Q: What does ML-r²SCAN give for Sr2MgPd3In4 in P-4m2, #115?
A: The plasma frequency is 4.89 eV.